## cubic BaO (100) grown on cubic NbRuSb (100), coincidence cell 2
ML-r²SCAN+rVV10 with HSE06 band edges results
conduction band offset (film relative to the substrate): 0.3 eV

## cubic MgAl2O4 (110) grown on rhombohedral Cs2O (0001)
ML-r²SCAN+rVV10 with HSE06 band edges results
conduction band offset (film relative to the substrate): 0.0 eV

## monoclinic BiS2 (10-1) grown on orthorhombic ScAlN2 (110) [wurtzite (10-10)]
ML-r²SCAN+rVV10 with HSE06 band edges results
conduction band offset (film relative to the substrate): -1.9 eV

## Fddd Ag2SO4(001) on P42/nmc HfO2(001)
ML-r²SCAN+rVV10 with HSE06 band edges results
conduction band offset (film relative to the substrate): -2.0 eV

## trigonal ZrSe2 (0001) grown on monoclinic TaON (100)
ML-r²SCAN+rVV10 with HSE06 band edges results
conduction band offset (film relative to the substrate): -0.5 eV

## tetragonal WO3 (001) grown on orthorhombic GeSe (100)
ML-r²SCAN+rVV10 with HSE06 band edges results
conduction band offset (film relative to the substrate): -2.0 eV

## cubic K3OI (100) grown on cubic Ag2MoO4 (110)
ML-r²SCAN+rVV10 with HSE06 band edges results
conduction band offset (film relative to the substrate): 0.0 eV

## tetragonal MgSb2O6 (100) grown on cubic SiGe (110)
ML-r²SCAN+rVV10 with HSE06 band edges results
conduction band offset (film relative to the substrate): -0.9 eV

## tetragonal SrS2 (112) grown on tetragonal Ba2ZrO4 (110)
ML-r²SCAN+rVV10 with HSE06 band edges results
conduction band offset (film relative to the substrate): 0.0 eV

## tetragonal AlGaAs2 (100) [zincblende (110)] grown on hexagonal MoS2 (0001)
ML-r²SCAN+rVV10 with HSE06 band edges results
conduction band offset (film relative to the substrate): 0.5 eV

## tetragonal Ba4As2O (101) grown on cubic BaSnO3 (100), coincidence cell 2
ML-r²SCAN+rVV10 with HSE06 band edges results
conduction band offset (film relative to the substrate): 1.3 eV

## Fm-3m Ba2MgWO6(111) on Fm-3m SrO(100)
ML-r²SCAN+rVV10 with HSE06 band edges results
conduction band offset (film relative to the substrate): -1.0 eV

## cubic KCl (100) grown on tetragonal CuInSe2 (110)
ML-r²SCAN+rVV10 with HSE06 band edges results
conduction band offset (film relative to the substrate): 2.9 eV

## cubic SnF3 (100) grown on hexagonal WSe2 (0001), coincidence cell 2
ML-r²SCAN+rVV10 with HSE06 band edges results
conduction band offset (film relative to the substrate): -0.3 eV

## orthorhombic RuP2 (101) grown on monoclinic Al2O3 (100), coincidence cell 2
ML-r²SCAN+rVV10 with HSE06 band edges results
conduction band offset (film relative to the substrate): -2.7 eV

## orthorhombic Na2S5 (110) grown on cubic Tl2PtCl6 (111)
ML-r²SCAN+rVV10 with HSE06 band edges results
conduction band offset (film relative to the substrate): 1.8 eV

## Immm LiC(011) on P4/nmm SnO(001)
ML-r²SCAN+rVV10 with HSE06 band edges results
conduction band offset (film relative to the substrate): 2.2 eV

## trigonal Tm2O2S (0001) grown on hexagonal ZnO (10-10)
ML-r²SCAN+rVV10 with HSE06 band edges results
remark: 4f levels left out
conduction band offset (film relative to the substrate): 2.3 eV

## orthorhombic GeSe (100) grown on trigonal GaPO4 (0001), coincidence cell 2
ML-r²SCAN+rVV10 with HSE06 band edges results
conduction band offset (film relative to the substrate): -1.9 eV

## cubic AlP (110) grown on orthorhombic GeSe (001)
ML-r²SCAN+rVV10 with HSE06 band edges results
conduction band offset (film relative to the substrate): 0.0 eV

## trigonal BaSb2O6 (11-20) grown on rhombohedral ZnPdF6 (01-12)
ML-r²SCAN+rVV10 with HSE06 band edges results
conduction band offset (film relative to the substrate): 2.1 eV

## orthorhombic CaB2O4 (101) grown on monoclinic Te2O5 (10-1)
ML-r²SCAN+rVV10 with HSE06 band edges results
conduction band offset (film relative to the substrate): 3.8 eV

## orthorhombic KAuO2 (011) grown on cubic SrN2O6 (111)
ML-r²SCAN+rVV10 with HSE06 band edges results
conduction band offset (film relative to the substrate): 0.0 eV

## rhombohedral CuAlO2 (01-12) grown on trigonal HfS2 (0001)
ML-r²SCAN+rVV10 with HSE06 band edges results
conduction band offset (film relative to the substrate): 2.4 eV